Machine-learning estimates, not calculations

Q: What does surrogate r2SCAN give for C_O bound to a nearest-neighbour O vacancy, q = +2 in HfO2 [P21/c] (monoclinic)?
A: The activation energy for migration is 2.44 eV.